These calculated values have been blurred a little, so none is exact.

Entry for Ru-vacancy-assisted migration of Ru-site Cu in Ru: approximate r²SCAN max. E_TS over solute jumps = about 1.8 eV.
This section concerns Au-vacancy-assisted migration of Au-site Ru in Au, whose max. E_TS over solute jumps in approximate r²SCAN is 0.80 eV.
The entry for Ca-vacancy-assisted migration of Ca-site Sc in fluorite-type CaF2 (charge state -1) records the approximate r²SCAN max. E_TS over solute jumps as about 2.15 eV.
What does approximate r²SCAN give for the max. E_TS over solute jumps of Zn-vacancy-assisted migration of Zn-site Ti in O1 Zn1 (charge state 0)? 1.42 eV.
